A fitted model's guesses for possibly hypothetical materials (not first-principles results):

Calculations on Cs2TiSe4 [C2/m] with ML-r2SCAN+rVV10 yield a κ_min of 0.27 W/(m·K).
With ML-r2SCAN+rVV10, we obtain for ZrInSn [P4/nmm] (remark: probably metallic, and in good metals electrons carry most of the heat) a κ_min of 0.63 W/(m·K).
Calculations on Mn5Co6Al [Cmmm] with ML-r2SCAN (remark: probably metallic, and in good metals electrons carry most of the heat) yield a κ_min of 1.6 W/(m·K).
Calculations on ScPdCo [P-62m] with ML-r2SCAN (remark: probably metallic, and in good metals electrons carry most of the heat) yield a κ_min of 0.9 W/(m·K).
With ML-r2SCAN, we obtain for La8Si9B3Pd3Pt [P6/mmm] (remark: probably metallic, and in good metals electrons carry most of the heat) a κ_min of 0.81 W/(m·K).
Calculations on LaNiGa [C2/m] with ML-r2SCAN (remark: probably metallic, and in good metals electrons carry most of the heat) yield a κ_min of 0.59 W/(m·K).
With ML-r2SCAN, we obtain for LiAlH3BAs2O10 [C2/c] a κ_min of 1.7 W/(m·K).
With ML-r2SCAN, we obtain for NbRhMg4 [F-43m] (remark: probably metallic, and in good metals electrons carry most of the heat) a κ_min of 1.0 W/(m·K).
Calculations on NiCd2Te4 [Fd-3m] with ML-r2SCAN (remark: probably metallic, and in good metals electrons carry most of the heat) yield a κ_min of 0.37 W/(m·K).
Calculations on Ta3Zn7Cu7Pt7 [I4/mmm] with ML-r2SCAN (remark: probably metallic, and in good metals electrons carry most of the heat) yield a κ_min of 0.8 W/(m·K).
Calculations on Mg8ZnGaAg [P-6m2] with ML-r2SCAN (remark: probably metallic, and in good metals electrons carry most of the heat) yield a κ_min of 0.80 W/(m·K).
Calculations on PTeS3 [P2_1/c] with ML-r2SCAN+rVV10 yield a κ_min of 0.35 W/(m·K).